Machine-learning estimates, not calculations

estimated r2SCAN+rVV10 run on hexagonal Ti2AlC(0001)/orthorhombic ZrSi(010) interface finished: W_sep = 4.31 J m-2
estimated r2SCAN+rVV10 run on Nb(110) on B-ended YB2(0001) (aluminium diboride structure) (remark: this method has passed no lab check, and failed one on pairs that react) finished: W_sep = 6.44 J m-2
estimated r2SCAN+rVV10 run on cubic LaNi2(111)/cubic YZn(110) interface finished: W_sep = 2.03 J m-2
estimated r2SCAN+rVV10 run on CuAu(101) on Sr-ended SrVO3(001) (cubic perovskite structure) (remark: this method has passed no lab check, and failed one on pairs that react) finished: W_sep = 1.16 J m-2
estimated r2SCAN+rVV10 run on V(110)/α-cristobalite-type SiO2(001) (remark: this method failed a lab check: a work of adhesion's change between two substrates) finished: W_sep = 3.17 J m-2
estimated r2SCAN+rVV10 run on hexagonal GaN(11-20)/cubic FeS2(100) interface finished: W_sep = 2.29 J m-2
estimated r2SCAN+rVV10 run on Fddd TiSi2(001) on P6/mmm YCo5(11-21) finished: W_sep = 4.03 J m-2
estimated r2SCAN+rVV10 run on cubic YPtSb(110)/cubic CeO2(110) interface finished: W_sep = 1.5 J m-2
estimated r2SCAN+rVV10 run on P-6m2 WC(10-10) on Fm-3m GdSb(100) finished: W_sep = 2.46 J m-2
estimated r2SCAN+rVV10 run on hexagonal SrAg5(10-10)/cubic Li3Sb(100) interface (remark: this method failed a lab check: work of separation) finished: W_sep = 1.18 J m-2
estimated r2SCAN+rVV10 run on hexagonal Pt2Si3(0001)/orthorhombic BaI2(101) interface (remark: this method failed a lab check: work of separation) finished: W_sep = 0.51 J m-2
estimated r2SCAN+rVV10 run on orthorhombic LaRh(010)/tetragonal Ba3TiS5(001) interface (remark: this method failed a lab check: work of separation) finished: W_sep = 0.77 J m-2
estimated r2SCAN+rVV10 run on cubic ErMg(100)/cubic YB12(100) interface finished: W_sep = 3.84 J m-2
estimated r2SCAN+rVV10 run on I4/mcm Co2B(211) on P42/nmc ZrO2(001) (remark: this method failed a lab check: work of separation) finished: W_sep = 1.44 J m-2
estimated r2SCAN+rVV10 run on orthorhombic CaNb2O4(010)/rhombohedral CaPdF6(11-20) interface finished: W_sep = 3.22 J m-2
estimated r2SCAN+rVV10 run on cubic CoO(100)/orthorhombic PbZrO3(001) interface finished: W_sep = 2.15 J m-2
estimated r2SCAN+rVV10 run on cubic Si(100)/rhombohedral MoS2(0001) interface finished: W_sep = 0.65 J m-2
estimated r2SCAN+rVV10 run on tetragonal GeO2(110)/monoclinic SrBiO3(10-1) interface finished: W_sep = 2.04 J m-2
estimated r2SCAN+rVV10 run on hexagonal Zr5Al3C(0001)/orthorhombic RuB2(100) interface finished: W_sep = 3.94 J m-2
estimated r2SCAN+rVV10 run on cubic CoSi(100)/hexagonal Co(0001) interface finished: W_sep = 4.04 J m-2
estimated r2SCAN+rVV10 run on orthorhombic BiGaO3(001)/hexagonal ZnO(11-20) interface finished: W_sep = 1.46 J m-2
estimated r2SCAN+rVV10 run on cubic ThSe(100)/hexagonal Ti(0001) interface finished: W_sep = 2.32 J m-2
estimated r2SCAN+rVV10 run on orthorhombic Cu2GeTe3(101)/cubic Ge(111) interface (remark: this method failed a lab check: work of separation) finished: W_sep = 1.73 J m-2
estimated r2SCAN+rVV10 run on cubic PdAs2(100)/hexagonal Co(0001) interface finished: W_sep = 2.54 J m-2
estimated r2SCAN+rVV10 run on tetragonal NbRu(101)/cubic TaN(100) interface finished: W_sep = 4.06 J m-2
estimated r2SCAN+rVV10 run on orthorhombic Ag2BaSnS4(100)/tetragonal TlInSe2(100) interface finished: W_sep = 0.71 J m-2
estimated r2SCAN+rVV10 run on rhombohedral KLaTe2(10-14)/tetragonal MgGeAs2(110) interface finished: W_sep = 0.46 J m-2
estimated r2SCAN+rVV10 run on cubic Cu3VS4(100)/cubic GaP(100) interface finished: W_sep = 1.2 J m-2
estimated r2SCAN+rVV10 run on Ti(0001) on OsO2(101) (rutile structure) (remark: this method has passed no lab check, and failed one on pairs that react) finished: W_sep = 6.72 J m-2
estimated r2SCAN+rVV10 run on Fm-3m LaP(100) on F-43m InSb(100) finished: W_sep = 0.72 J m-2
estimated r2SCAN+rVV10 run on Pb(001) on CaWO4(112) (scheelite structure) (remark: this method failed a lab check: a work of adhesion's change between two substrates) finished: W_sep = 0.38 J m-2
estimated r2SCAN+rVV10 run on rhombohedral LaAlO3(10-14)/cubic TaRuSb(110) interface finished: W_sep = 1.43 J m-2